Approximate values from a learned model

Formula, Symmetry, Method, Shear modulus G [GPa]
MgKPO4, P21/c, ML-r²SCAN+rVV10, 20.1
NbSrBaO4, I4mm, ML-r2SCAN meta-GGA, 61
Co2VHfSi2, Pmn21, ML-r²SCAN+rVV10, 114
NiCoZn, Cmcm, ML-r2SCAN meta-GGA, 70
TiBa2O4, P21/c, ML-DFT (PBEsol), 30.9
CoRu2, I4/mmm, ML-r2SCAN meta-GGA, 147
BaTl4O7, Pmn21, ML-r²SCAN+rVV10, 20.6
AlFe5S8, F-43m, ML-r2SCAN meta-GGA, 36.2
Sn2Ir2Zn3, R-3m, ML-r2SCAN meta-GGA, 40.2
CoVTmP2O10, P-1, ML-r²SCAN+U, 58
Rh8Bi3Sn3Zn2La2Ba2, P-4m2, ML-r2SCAN meta-GGA, 29.3
HgIn5Sc6Te13, P6222, ML-r²SCAN+rVV10, 22.4
Al2Ni6La3, Im-3m, ML-r2SCAN meta-GGA, 39.3
Ga2BaTe4, P4/nbm, ML-r²SCAN+rVV10, 15.8
Sr4Ir7, R-3m, ML-r²SCAN+rVV10, 51
SnTi2S6, P-31m, ML-r²SCAN+rVV10, 24.6